ML estimates for materials that may not exist (not calculations):

Crystal & Space group & Theory & Result \\
\hline
ordered Al₀.₈₇₅Sc₀.₁₂₅N & Cm, monoclinic & ML-r²SCAN, quasi-harmonic to first order & r²SCAN orientation-averaged coefficient of linear thermal expansion at room temperature 3 ppm/K \\
BeSi & P213 & ML-r²SCAN & αV/3 at room temperature 13 ppm/K \\